Surrogate-model predictions for real and hypothetical materials:

ML-r²SCAN+rVV10 with HSE06 band edges run on ML MoSSe (Se side down) contacted by graphite (remark: this method failed a lab check) finished: ΦBn = 0.88 eV
ML-r²SCAN+rVV10 with HSE06 band edges run on ML PdS2 contacted by NbN(100) (remark: this method failed a lab check) finished: ΦBn = 0.80 eV
ML-r²SCAN+rVV10 with HSE06 band edges run on ML MoSSe (S side down) contacted by Au(111) (remark: this method failed a lab check) finished: ΦBn = 0.44 eV
ML-r²SCAN+rVV10 with HSE06 band edges run on ML InSe contacted by HfTe2 (remark: this method failed a lab check) finished: ΦBn = 0.81 eV
ML-r²SCAN+rVV10 with HSE06 band edges run on ML PbI2 contacted by Mg(10-10) (remark: this method failed a lab check) finished: ΦBn = -0.40 eV
ML-r²SCAN+rVV10 with HSE06 band edges run on monolayer MoSSe (Se side down) on Td-MoTe2 (remark: this method failed a lab check) finished: ΦBn = 1.07 eV
ML-r²SCAN+rVV10 with HSE06 band edges run on monolayer WSi2N4 on PdBi2 (remark: this method failed a lab check) finished: ΦBn = 0.69 eV
ML-r²SCAN+rVV10 with HSE06 band edges run on ML phosphorene contacted by AuAl2(111) (remark: this method failed a lab check) finished: ΦBn = 0.42 eV
ML-r²SCAN+rVV10 with HSE06 band edges run on ML ZrSe2 contacted by Cu3Au(111) (remark: this method failed a lab check) finished: ΦBn = 0.23 eV
ML-r²SCAN+rVV10 with HSE06 band edges run on ML MoSe2 contacted by CoSi2(111) (remark: this method failed a lab check) finished: ΦBn = 1.23 eV
ML-r²SCAN+rVV10 with HSE06 band edges run on ML WSSe (Se side down) contacted by Mo(111) (remark: this method failed a lab check) finished: ΦBn = 0.75 eV
ML-r²SCAN+rVV10 with HSE06 band edges run on ML SnSe2 contacted by Sn(101) (remark: this method failed a lab check) finished: ΦBn = 0.05 eV
ML-r²SCAN+rVV10 with HSE06 band edges run on ML WSSe (S side down) contacted by Sb(0001) (remark: this method failed a lab check) finished: ΦBn = 0.26 eV
ML-r²SCAN+rVV10 with HSE06 band edges run on ML TiS3 contacted by Cd(10-10) (remark: this method failed a lab check) finished: ΦBn = 0.17 eV
ML-r²SCAN+rVV10 with HSE06 band edges run on ML PbI2 contacted by Pd(111) (remark: this method failed a lab check) finished: ΦBn = 0.66 eV
ML-r²SCAN+rVV10 with HSE06 band edges run on ML MoSe2 contacted by NbN(100) (remark: this method failed a lab check) finished: ΦBn = 0.33 eV
ML-r²SCAN+rVV10 with HSE06 band edges run on ML MoSe2 contacted by CuZn(110) (remark: this method failed a lab check) finished: ΦBn = 0.58 eV
ML-r²SCAN+rVV10 with HSE06 band edges run on ML Bi2Se3 contacted by ZrN(100) (remark: this method failed a lab check) finished: ΦBn = -0.89 eV
ML-r²SCAN+rVV10 with HSE06 band edges run on ML BiOCl contacted by CuZn(110) (remark: this method failed a lab check) finished: ΦBn = -0.12 eV
ML-r²SCAN+rVV10 with HSE06 band edges run on ML SnO contacted by 1T-TaSe2 (remark: this method failed a lab check) finished: ΦBn = 2.66 eV
ML-r²SCAN+rVV10 with HSE06 band edges run on ML ZrSe3 contacted by CoSi2(111) (remark: this method failed a lab check) finished: ΦBn = 0.33 eV
ML-r²SCAN+rVV10 with HSE06 band edges run on ML α-In2Se3 (octahedral In down) contacted by PtTe (remark: this method failed a lab check) finished: ΦBn = -0.22 eV
ML-r²SCAN+rVV10 with HSE06 band edges run on ML HfS2 contacted by Zr(0001) (remark: this method failed a lab check) finished: ΦBn = 0.45 eV
ML-r²SCAN+rVV10 with HSE06 band edges run on ML MoS2 contacted by NbSe2 (remark: this method failed a lab check) finished: ΦBn = 1.42 eV
ML-r²SCAN+rVV10 with HSE06 band edges run on monolayer TiS3 on Ru(10-11) (remark: this method failed a lab check) finished: ΦBn = 0.03 eV
ML-r²SCAN+rVV10 with HSE06 band edges run on monolayer MoTe2 on Ti(0001) (remark: this method failed a lab check) finished: ΦBn = 0.62 eV
ML-r²SCAN+rVV10 with HSE06 band edges run on ML MoSSe (Se side down) contacted by TaN(110) (remark: this method failed a lab check) finished: ΦBn = 0.61 eV
ML-r²SCAN+rVV10 with HSE06 band edges run on monolayer SnSe2 on Pt3Sn(111) (remark: this method failed a lab check) finished: ΦBn = 0.01 eV
ML-r²SCAN+rVV10 with HSE06 band edges run on ML MoSSe (S side down) contacted by Pb(100) (remark: this method failed a lab check) finished: ΦBn = 0.27 eV
ML-r²SCAN+rVV10 with HSE06 band edges run on monolayer InSe on W(100) (remark: this method failed a lab check) finished: ΦBn = 1.06 eV
ML-r²SCAN+rVV10 with HSE06 band edges run on ML MoSe2 contacted by Ni(100) (remark: this method failed a lab check) finished: ΦBn = 0.83 eV
ML-r²SCAN+rVV10 with HSE06 band edges run on ML SnSe contacted by Ti3C2Cl2 (remark: this method failed a lab check) finished: ΦBn = 1.31 eV